## Zr10AgSn3Bi3Au (P63/mcm), (10-10) surface
an ML model of the study of adsorption in HSE06 (starting from r2SCAN+rVV10's structures) results
adsorption energy E_ads of H at the HSE06 level: -1.2 eV

## silicon mononitride (#61)
ML-r²SCAN results
G-modulus: 113 GPa

## LaTh3CNb3 (#221)
ML-HSEsol results
predicted energy gap: 0.0 eV

## Ag5Pb3Ge (#5)
ML-r²SCAN results
unscreened plasma frequency: 4.2 eV

## Ba3SrMg4Sn8Se24 (#1)
ML-r²SCAN results
predicted energy gap: 1.7 eV

## CaNiH3BP2O10 (#15)
ML-r2SCAN+U results
effective mass (holes): 9 m0

## P42/mnm SnO2(101) on P-3m1 Rb2CoC2(10-10)
ML-r2SCAN+rVV10 results
remark: this method failed a lab check
work of separation W_sep: 1.0 J m-2

## TaRu(110) (P4/mmm) on AlGaAs2(001) (P-4m2) [zincblende (100)]
ML-r2SCAN+rVV10 results
remark: this method failed a lab check
work of separation W_sep: 2.5 J m-2

## BeCl2 (Ibam), Se on Cl's site, in the growth that favours it most
ML-r2SCAN+rVV10 with HSE06 band edges results
remark: further charges may be stable
defect formation enthalpy with the Fermi energy at midgap: 1.5 eV

## amorphous Al2O3 with a crystalline Mo3Ru overlayer
ML-r²SCAN results
remark: a learned potential made the glass; this method failed a lab check
effective metal work function: 4.4 eV

## Ca(BrO3)2·H2O (#14)
ML-r2SCAN0 results
low-frequency dielectric constant: 6.0

## interface of InP0.25As0.75 with AlSb0.9375As0.0625 grown on AlSb(001)
ML-HSE06 with spin–orbit coupling results
remark: this method failed a lab check
band offset CBM(second layer) − CBM(first layer): 1.3 eV

## non-crystalline La0.69Ba0.31O1.345
ML-r2SCAN+rVV10 results
remark: a learned potential made the glass
gravimetric density: 5.8 g/cc

## BaInSb (#156)
ML-r2SCAN+rVV10 results
remark: without LO-TO splitting
highest phonon wavenumber at q = 0 (without LO–TO splitting): 138 cm^-1

## ordered In0.5Ga0.5N (#122), Si on the In site (Si_In)
ML-r2SCAN with HSE06 band edges results
remark: further charges may be stable
(+/0) CTL above the VBM: 1.5 eV

## VCrCo2Si2 (#11), (30-1) surface
ML-r²SCAN results
surface energy: 2.5 J m-2

## non-crystalline B0.69Si0.23P0.08O1.695
ML-r2SCAN with HSE06's shift results
remark: a learned potential made the glass; this method failed a lab check
predicted Tauc bandgap E_g: 7.9 eV

## MoCo (#67)
ML-PBEsol with spin–orbit coupling results
electrical resistivity at 300 K: 30 μΩ·cm

## Zr3Si2 on N-terminated diamond(111)
ML-r²SCAN results
areal energy density of the interface: 4.3 J m-2

## non-crystalline HfZrScYOxNy (Hf:Zr:Sc:Y = 71:12:12:5, O:N = 87:13)
ML-r2SCAN+rVV10 results
remark: a learned potential made the glass
gravimetric density: 8.4 g/cc

## Mo3Sc on amorphous Al2O3
ML-r²SCAN results
remark: a learned potential made the glass; this method failed a lab check
effective metal work function: 3.6 eV

## film of Y(0001) on fluorite-structured CaF2(110)
ML-r2SCAN+rVV10 results
remark: this method failed a lab check
work of separation W_sep: 0.9 J m-2

## NbCr2Bi (#40)
ML-r²SCAN results
predicted energy gap: 0.0 eV

## C22H18Cu4Cl4N4S2 (#2)
ML-r2SCAN+rVV10 results
effective mass (holes): 12 m0

## SrGeSeO6 (#149)
ML-r²SCAN results
remark: without LO-TO splitting
highest phonon wavenumber at q = 0 (without LO–TO splitting): 727 cm^-1

## Ba2ZnBi2(010) (Ibam) on MoTe2(0001) (P6_3/mmc)
ML-r2SCAN+rVV10 results
remark: this method failed a lab check
work of separation W_sep: 0.4 J m-2

## CaMo2O4(AsO4)2 (#14), (010) surface
ML-r²SCAN results
VBM depth below vacuum: 8.2 eV

## non-crystalline Ga0.57Al0.43O1.5
ML-r2SCAN+rVV10 results
remark: a learned potential made the glass
gravimetric density: 4.4 g/cc

## K3ScSb2 (#72)
ML-r²SCAN results
effective mass (holes): 1.2 m0

## dicalcium ferrite (#46), (110) surface, from the bulk band edges
ML-r2SCAN+U results
VBM depth below vacuum: 4.1 eV

## non-crystalline Si0.53Y0.47O1.765
ML-r2SCAN with HSE06's shift results
remark: a learned potential made the glass; this method failed a lab check
predicted Tauc bandgap E_g: 6.3 eV

## KPd2Bi2 (#139)
ML-r2SCAN+rVV10 results
unscreened plasma frequency: 4.6 eV